compound, space group, system, theory, remark, (0/+) thermodynamic transition level above the valence band edge [eV]
monoclinic TiSnO4, "Cm, No. 8", substitutional Cl impurity at the O site (ClO), ML-r²SCAN with HSE06 band edges, further charges may be stable, 3.18
tetragonal thorium nitride bromide, "P4/nmm, No. 129", substitutional C impurity at the N site (CN), ML-HSE06, further charges may be stable, 1.10
orthorhombic GaSbSeS2, "Cmc21, No. 36", S-on-Ga antisite defect (SGa), ML-HSE06, further charges may be stable, 0.50
CaGa2S4, Fddd, Li on Ca's site, ML-DD-RSH-CAM, further charges may be stable, 0.46
Li5SnP3, C2/c, P on Sn's site, ML-r²SCAN+rVV10 with HSE06 band edges, further charges may be stable, 0.93
hexagonal cesium cadmium bromide, "P63/mmc, No. 194", substitutional Ag impurity at the Cd site (AgCd), ML-r²SCAN+rVV10 with HSE06 band edges, further charges may be stable, 0.58
HgZnSe2, Pna21, Pm on Hg's site, ML-HSE06, further charges may be stable; 4f levels left out, 1.07
orthorhombic copper diselenite, "Pbcn, No. 60", substitutional F impurity at the O site (FO), ML-HSE06, further charges may be stable, 2.05
rhombohedral Tb4Ti3O12, "R-3, No. 148", substitutional Cl impurity at the O site (ClO), ML-r²SCAN with HSE06 band edges, further charges may be stable; 4f levels left out, 3.91
orthorhombic Cs3IO5, "Cmcm, No. 63", substitutional Cl impurity at the O site (ClO), ML-HSE06, further charges may be stable, 1.57
rhombohedral SrCa8Bi6, "R-3, No. 148", Ca-on-Sr antisite defect (CaSr), ML-HSE06, further charges may be stable, 0.01
Na2S, Fm-3m, F on S's site, ML-DD-RSH-CAM, further charges may be stable, 3.98
tetragonal MgHg2CdTe4, "I-42m, No. 121", substitutional Ag impurity at the Hg site (AgHg), ML-r²SCAN+rVV10 with HSE06 band edges, further charges may be stable, 0.02
Ag2CdGeSe4, I-42m, Er on Cd's site, ML-r²SCAN+rVV10 with HSE06 band edges, further charges may be stable; 4f levels left out, 0.83
HgBeSe2, I-42d, Se on Hg's site, ML-DD-RSH-CAM, further charges may be stable, 0.56
tetragonal NpPS4, "P-42c, No. 112", S-on-Np antisite defect (SNp), ML-HSE06, further charges may be stable, 0.43
tetragonal lutetium pyrosilicate, "P43212, No. 96", Lu-site vacancy (VLu), ML-r²SCAN with HSE06 band edges, further charges may be stable, 0.95
rhombohedral ordered In0.5Al0.5Sb, "R3m, No. 160", substitutional Si impurity at the Al site (SiAl), ML-r²SCAN+rVV10 with HSE06 band edges, further charges may be stable, 1.04
tetragonal DyLa2O4I, "P4/mmm, No. 123", I-site vacancy (VI), ML-DD-RSH-CAM, further charges may be stable; 4f levels left out, 4.13
monoclinic Ca6RuO7(OH), "Pm, No. 6", native Ru interstitial (Ru_i), ML-r²SCAN with HSE06 band edges, further charges may be stable, 2.07
monoclinic LaCuSe2, "C2/m, No. 12", native Cu interstitial (Cu_i), ML-r²SCAN with HSE06 band edges, further charges may be stable, 1.85
BiIrS, P213, N on S's site, ML-r²SCAN with HSE06 band edges, further charges may be stable, 0.44
tetragonal silicon disulfide, "I-42d, No. 122", substitutional As impurity at the Si site (AsSi), ML-HSE06, further charges may be stable, 2.07
monoclinic ScSe2, "C2/m, No. 12", interstitial B atom (B_i), ML-r²SCAN with HSE06 band edges, further charges may be stable, 0.81
triclinic ordered Mn2Si0.25Ge0.75, "P-1, No. 2", substitutional N impurity at the Si site (NSi), ML-DD-RSH-CAM, further charges may be stable, 0.55
trigonal CuScSe2, "P3m1, No. 156", Sc-on-Se antisite defect (ScSe), ML-HSE06, further charges may be stable, 0.96
rhombohedral ordered Sn0.25Ge0.75S, "R3, No. 146", native Sn interstitial (Sn_i), ML-r²SCAN with HSE06 band edges, further charges may be stable, 1.06
cubic ordered In1.5Ga0.5O3, "Ia-3, No. 206", substitutional Cl impurity at the O site (ClO), ML-HSE06, further charges may be stable, 2.74
orthorhombic Mg7ScAl7CdS20, "Cmc21, No. 36", S-on-Mg antisite defect (SMg), ML-HSE06, further charges may be stable, 0.91
monoclinic Lu2Ti4O11, "C2/c, No. 15", substitutional Al impurity at the Ti site (AlTi), ML-r²SCAN with HSE06 band edges, further charges may be stable, 0.92
triclinic In(SO3)(OH), "P-1, No. 2", H-site vacancy (VH), ML-HSE06, further charges may be stable, 1.14
monoclinic BiIn3S4, "Cc, No. 9", substitutional Sn impurity at the In site (SnIn), ML-r²SCAN+rVV10 with HSE06 band edges, further charges may be stable, 1.16